Machine-learning estimates, not calculations

- polar orthorhombic HfO2, Ni interstitial in the first coordination shell of a single Al atom replacing Hf: ML-HSE06 (remark: shallow levels aren't counted) transition level below conduction band (+1/0) 3.45 eV
- corundum (Al2O3), nearest-neighbor pair of a V_O vacancy and tin at an aluminum site: ML-estimated HSE06 (remark: shallow levels aren't counted) ε(+3/+1) measured down from the conduction band edge 5.79 eV
- hexagonal La2O3, Ge_La-Cl_i pair: ML-predicted HSE06 (remark: shallow levels aren't counted) CBM-referenced depth of ε(-2/-4) 0.66 eV
- beta-Ga2O3, Se on the O site beside Be in place of one Ga atom: surrogate HSE06 (remark: shallow levels aren't counted) E_C − ε(+3/+1) 2.69 eV
- wurtzite GaN, single P atom replacing N immediately neighbouring Mn substituting for Ga: ML-HSE06 (remark: shallow levels aren't counted) depth of the +1/0 level below the CBM 2.17 eV
- cubic Y2O3 [Ia-3], substitutional C on the O site as a nearest neighbour of a single K interstitial: estimated HSE06 (remark: shallow levels aren't counted) CBM-referenced depth of ε(+3/+2) 2.95 eV
- sinoite (Si2N2O), Li on Si's site next to interstitial Ni: ML-predicted HSE06 (remark: shallow levels aren't counted) transition level below conduction band (-2/-3) 1.67 eV
- ceria (CeO2) [Fm-3m], nearest-neighbour pair of C occupying one Ce site and Se occupying one O site: estimated HSE06 (remark: shallow levels aren't counted) -2/-4 transition level relative to the CBM (downward) 0.13 eV
- wurtzite AlN [P63mc], nearest-neighbour configuration of substitutional Mg on the Al site and the Cl-on-N substitution: estimated HSE06 (remark: shallow levels aren't counted) +1/0 transition level relative to the CBM (downward) 0.34 eV
- zinc-blende ZnS [F-43m], interstitial C adjacent to a vacant S site: surrogate HSE06 (remark: shallow levels aren't counted) distance of the 0/-1 level below the conduction band 0.74 eV
- diamond cubic Si [Fd-3m], first-neighbour pair formed by Au on the Si sublattice and the Pt_Si substitutional defect: estimated HSE06 (remark: shallow levels aren't counted) +1/0 level below the conduction band minimum 0.83 eV
- hafnon, HfSiO4, complex of a vacancy left by a missing Si atom and Zn at a site normally held by Hf at nearest-neighbour separation: ML-predicted HSE06 (remark: shallow levels aren't counted) distance of the -1/-2 level below the conduction band 5.54 eV
- cubic diamond (C), F on C's site next to N on C's site: estimated HSE06 (remark: shallow levels aren't counted) transition level below conduction band (+2/+1) 4.3 eV
- 4H-SiC, La on the Si site paired with S substituting for C: ML-estimated HSE06 (remark: shallow levels aren't counted) energy of the +1/0 transition below the conduction band bottom 0.13 eV
- alpha-quartz SiO2 [P3221], first-neighbour pair formed by interstitial N and Ca at a site normally held by Si: ML-predicted HSE06 (remark: shallow levels aren't counted) transition level below conduction band (-2/-3) 1.9 eV
- MgO [Fm-3m], single Mn interstitial next to interstitial H: ML-predicted HSE06 (remark: shallow levels aren't counted) +3/+2 transition level relative to the CBM (downward) 4.19 eV
- 2H-MoS2 [P63/mmc], La_Mo-La_Mo pair: ML-estimated HSE06 (remark: shallow levels aren't counted) depth of the -1/-2 level below the CBM 0.58 eV
- cubic Sc2O3, vacant Sc site and Sn at a site normally held by Sc on neighbouring sites: surrogate HSE06 (remark: shallow levels aren't counted) charge transition level (-2/-4) below the conduction band minimum 0.7 eV
- HfZrO4 [Pc], Co_i interstitial beside an Y_Hf substitution, an ordered alloy: ML-predicted HSE06 (remark: shallow levels aren't counted) +1/0 level below the conduction band minimum 2.68 eV
- rhombohedral LaAlO3, titanium in place of one lanthanum atom paired with a nitrogen atom at an interstitial site: surrogate HSE06 (remark: shallow levels aren't counted) charge transition level (+2/+1) below the conduction band minimum 3.13 eV
- zinc-blende GaAs [F-43m], one Nb atom in place of a host Ga atom adjacent to a single B atom replacing Ga: ML-estimated HSE06 (remark: shallow levels aren't counted) distance of the +1/0 level below the conduction band 0.67 eV
- SiGe, ordered as zinc blende (the real alloy is random), Br_Ge substitution paired with C in place of one Si atom: estimated HSE06 (remark: shallow levels aren't counted) transition level below conduction band (+1/0) 0.15 eV
- β-Si3N4, Ca_Si-Sn_Si pair: ML-predicted HSE06 (remark: shallow levels aren't counted) transition level below conduction band (0/-1) 4.35 eV
- wurtzite ZnO, V_Zn-Fe_i complex: estimated HSE06 (remark: shallow levels aren't counted) +1/0 level below the conduction band minimum 1.57 eV
- 2H-WSe2, vacancy of W next to interstitial K: surrogate HSE06 (remark: shallow levels aren't counted) CBM-referenced depth of ε(-1/-2) 0.48 eV
- rutile SnO2, C on O's site next to Ge on Sn's site: ML-HSE06 (remark: shallow levels aren't counted) +2/-1 level below the conduction band minimum 0.06 eV
- monoclinic ZrO2, As on Zr's site next to Se on O's site: ML-predicted HSE06 (remark: shallow levels aren't counted) CBM-referenced depth of ε(+1/-1) 1.89 eV
- bixbyite In<sub>2</sub>O<sub>3</sub> [Ia-3], S on the O site paired with vanadium in an interstitial position: estimated DFT-HSE06 (remark: shallow levels aren't counted) transition level below conduction band (+2/+1) 0.39 eV
- rutile GeO2, Li_i interstitial beside substitutional Sr on the Ge sublattice: surrogate HSE06 (remark: shallow levels aren't counted) charge transition level (+2/+1) below the conduction band minimum 3.63 eV
- zinc-blende InP [F-43m], S_P-Ta_In complex: ML-HSE06 (remark: shallow levels aren't counted) +3/+2 transition level relative to the CBM (downward) 0.99 eV